However they are worded, all statements below give machine-learned estimates of the named method's results, not calculations or measurements. Some random noise has been added.

With ML-predicted DFT (r2SCAN), the work of separation (relaxed, with the impurity staying on whichever surface gives the lower energy) for the interface between W(110) and RhSi(001) containing B at an areal density of 12.6 nm^-2 (remark: not checked against measurements) is 2.40 J m⁻².
For the binding energy of the complex (neutral defects, energy cost of separating the pair) of Hf at an interstitial site neighboring Cl at an interstitial site (Hfᵢ–Clᵢ) in zinc(II) selenide, ML-predicted hybrid DFT (HSE06) yields 3.3 eV.
The binding energy (neutral pair from neutral constituents, > 0 is attractive) for an indium atom occupying a zinc lattice site next to a strontium atom occupying a zinc lattice site in zincblende zinc sulfide, according to ML-predicted hybrid DFT (HSE06), is 0.6 eV.
ML-predicted hybrid DFT (HSE06) | the Sr_{Si}–Cuᵢ pair in Si | complex binding energy (neutral defects, positive means attraction) | 2.3 eV
In this work, the interface segregation energy (lowest-energy interface site minus semiconductor bulk site) for interstitial Cl at the interface of Si(001) with an overlayer of amorphous Sc0.9Hf0.1O1.55 (remark: an idealized interface; a learned potential made the glass) at the ML-predicted DFT (r2SCAN) level is -6.67 eV.
Q: What is the ML-predicted hybrid DFT (HSE06) sequential binding energy (energy with which the preformed neutral cluster holds one further neutral interstitial) for diamond cubic Si (Fd-3m) containing a single Li interstitial attached to the dopant-decorated vacancy As3V? A: 2.1 eV.
When substitutional Ga at the TiSi2 (C54)/SiGe(110) interface (remark: an idealized interface) is treated with ML-predicted DFT (r2SCAN), the segregation energy (dopant energy at the best interface site minus that inside the semiconductor) is about -0.5 eV.
Note that the ML-predicted DFT (r2SCAN) segregation energy (dopant energy at the best interface site minus that inside the semiconductor) for the Ti interstitial at the interface of Si(001) with an overlayer of amorphous SiO1.22N0.52 (remark: an idealized interface; a learned potential made the glass) is -0.6 eV.
Within ML-predicted hybrid DFT (HSE06), the Eb (neutral defects, positive means attraction) for substitutional hydrogen on the sulfur site paired with zinc in an interstitial position in 2H-MoS2 (No. 194) comes to about 1.5 eV.
Question: For Pt(001)/PtCoO2(11-20) with 6.9 atoms/nm² of S between film and substrate (remark: this method has passed no lab check, and failed one on pairs that react), what is the relaxed work of adhesion in ML-predicted r2SCAN+rVV10? Answer: about 1.52 J m⁻².
The stepwise interstitial binding energy obtained with ML-predicted hybrid DFT (HSE06) for diamond cubic silicon (Fd-3m) containing an interstitial Cu atom attached to the vacancy-dopant cluster Zn3V (remark: all defects neutral) is 2.6 eV.
